Surrogate-model predictions

| formula | theory | remark | result |
|---|---|---|---|
| ScPO$_4$ (100) (zircon structure)/Ce (001) interface | ML-estimated r2SCAN+rVV10 | this method failed a lab check: a work of adhesion's change between two substrates | work of separation (WoS) 1.17 J/m2 |
| Pnma SrRuO3(010) on Pm-3m KMgH3(100) | ML-estimated r2SCAN+rVV10 | this method failed a lab check: work of separation | work of interfacial separation 1.56 J/m2 |
| NaMgF$_3$ (001) [Pnma] grown on Sr$_2$Ta$_2$O$_7$ (010) [Cmcm] | ML-estimated r2SCAN+rVV10 | - | work of interfacial separation 0.84 J/m2 |
| PdCoO$_2$ (0001) [R$\bar{3}$m] grown on Hf$_3$Si$_2$ (110) [P4/mbm] | ML-estimated r2SCAN+rVV10 | - | work of interfacial separation 5.95 J/m2 |
| Tm (10$\bar{1}$1) [P6$_3$/mmc] grown on Co$_2$MnSi (111) [Fm$\bar{3}$m] | ML-estimated r2SCAN+rVV10 | - | work of interfacial separation 4.16 J/m2 |
| In (001) [I4/mmm] grown on SrTiN$_2$ (001) [P4/nmm] | ML-estimated r2SCAN+rVV10 | this method failed a lab check: work of separation | work of interfacial separation 0.71 J/m2 |
| P212121 GeF2(100) on Pmc21 AlGaN2(100) [wurtzite (11-20)] | ML-estimated r2SCAN+rVV10 | - | work of interfacial separation 1.39 J/m2 |
| Mo$_2$N (001) [I4$_1$/amd] grown on ZrCoBi (100) [F$\bar{4}$3m] | ML-estimated r2SCAN+rVV10 | this method failed a lab check: work of separation | work of interfacial separation 3.05 J/m2 |
| Y$_5$Si$_3$ (10$\bar{1}$0) [P6$_3$/mcm] grown on Ru$_2$B$_3$ (10$\bar{1}$0) [P6$_3$/mmc] | ML-estimated r2SCAN+rVV10 | - | work of interfacial separation 3.74 J/m2 |
| Fm-3m VH2(111) on Fm-3m Li2S(111) | ML-estimated r2SCAN+rVV10 | this method failed a lab check: work of separation | work of interfacial separation 0.41 J/m2 |
| CaAg (111) [Cmcm] grown on LiH (100) [Fm$\bar{3}$m] | ML-estimated r2SCAN+rVV10 | this method failed a lab check: work of separation | work of interfacial separation 0.43 J/m2 |
| Co$_2$B (110) [I4/mcm] grown on TaO$_2$ (110) [P4$_2$/mnm] | ML-estimated r2SCAN+rVV10 | - | work of interfacial separation 2.46 J/m2 |
| AgScSe$_2$ (10$\bar{1}$0) [P$\bar{3}$m1] grown on CuPN$_2$ (110) [I$\bar{4}$2d] | ML-estimated r2SCAN+rVV10 | - | work of interfacial separation 1.1 J/m2 |
| Ta-terminated TaN (0001) (ε-TaN structure)/K (110) interface | ML-estimated r2SCAN+rVV10 | this method has passed no lab check, and failed one on pairs that react | work of separation (WoS) 1.67 J/m2 |
| Pnma IrGe(011) on Cmcm CrB(010) | ML-estimated r2SCAN+rVV10 | - | work of interfacial separation 3.58 J/m2 |
| TaB$_2$ (10$\bar{1}$1) [P6/mmm] grown on Pt$_2$Si (112) [I4/mmm] | ML-estimated r2SCAN+rVV10 | - | work of interfacial separation 2.71 J/m2 |